1. Cmcm YGe(001) on I4/mmm Y2BiO2(101), fit 3: ML-r²SCAN+rVV10 work function difference (YGe minus Y₂BiO₂) -0.16 eV
2. L12 VRh₃ (110)/pyrite-type PdAs₂ (110) stack: ML-r²SCAN+rVV10 work function difference (VRh₃ minus PdAs₂) -0.56 eV
3. orthorhombic MoP₂ (010)/body-centered cubic V (100) stack: ML-r²SCAN+rVV10 work function difference (MoP₂ minus V) 1.07 eV
4. Cmcm ZrSi2(010) on P42/mnm IrO2(100): ML-r²SCAN+rVV10 work function difference (ZrSi₂ minus IrO₂) -2.35 eV
5. cubic YSe (100)/orthorhombic Y₃Ge₅ (010) stack: ML-r²SCAN+rVV10 work function difference (YSe minus Y₃Ge₅) -1.41 eV
6. FeB-type TiB (001)/hexagonal Zr₅Al₃C (0001) stack: ML-r²SCAN+rVV10 work function difference (TiB minus Zr₅Al₃C) -0.18 eV
7. hexagonal LaZn₅ (101̄0)/cubic TiC (100) stack: ML-r²SCAN+rVV10 work function difference (LaZn₅ minus TiC) -0.74 eV
8. orthorhombic CuSe₂ (010)/α-Co₂Si (001) stack, lattice match 4: ML-r²SCAN+rVV10 work function difference (CuSe₂ minus Co₂Si) 0.43 eV
9. tetragonal TiAlN₂ (001) [rock salt (100)]/orthorhombic NbB (010) stack, lattice match 2: ML-r²SCAN+rVV10 work function difference (TiAlN₂ minus NbB) -2.38 eV
10. Fm-3m Ir(111) on Pnma NiSi(011): ML-r²SCAN+rVV10 work function difference (Ir minus NiSi) 0.80 eV
11. cubic LuMg (100)/413 MAX phase AlTi₄N₃ (0001) stack: ML-r²SCAN+rVV10 work function difference (LuMg minus AlTi₄N₃) -1.66 eV
12. trigonal PtSe₂ (0001)/Pu2C3-type Y₂C₃ (110) stack: ML-r²SCAN+rVV10 work function difference (PtSe₂ minus Y₂C₃) 2.20 eV
13. cubic LuRh₂ (111)/C49 ZrSi₂ (010) stack: ML-r²SCAN+rVV10 work function difference (LuRh₂ minus ZrSi₂) -1.25 eV
14. bcc Cr (110)/rhombohedral Ni₃Se₂ (101̄1) stack: ML-r²SCAN+rVV10 work function difference (Cr minus Ni₃Se₂) 0.22 eV
15. P6/mmm ZrB2(11-20) on P6/mmm YSi2(11-20): ML-r²SCAN+rVV10 work function difference (ZrB₂ minus YSi₂) 0.23 eV
16. Im-3m Fe(110) on Fm-3m TaN(100): ML-r²SCAN+rVV10 work function difference (Fe minus TaN) 1.91 eV
17. bct In (110)/cubic NiAl (110) stack: ML-r²SCAN+rVV10 work function difference (In minus NiAl) -0.82 eV
18. tetragonal Pd₄Se (001)/monoclinic MoO₂ (010) stack: ML-r²SCAN+rVV10 work function difference (Pd₄Se minus MoO₂) -1.37 eV
19. Fm-3m Al(111) on Im-3m V(110): ML-r²SCAN+rVV10 work function difference (Al minus V) -0.85 eV
20. hexagonal MoN (101̄0)/cubic Laves phase NdMg₂ (111) stack: ML-r²SCAN+rVV10 work function difference (MoN minus NdMg₂) 1.16 eV
21. Cu3Au-type VIr₃ (111)/hexagonal NdGa₂ (0001) stack: ML-r²SCAN+rVV10 work function difference (VIr₃ minus NdGa₂) 1.49 eV
22. hexagonal Sr (101̄1)/monoclinic CuAl (112̄) stack: ML-r²SCAN+rVV10 work function difference (Sr minus CuAl) -1.80 eV
23. B2 HoHg (111)/β-Co (111) stack: ML-r²SCAN+rVV10 work function difference (HoHg minus Co) -1.64 eV
24. P6/mmm TaB2(10-12) on Cmcm BaPd(010): ML-r²SCAN+rVV10 work function difference (TaB₂ minus BaPd) 2.21 eV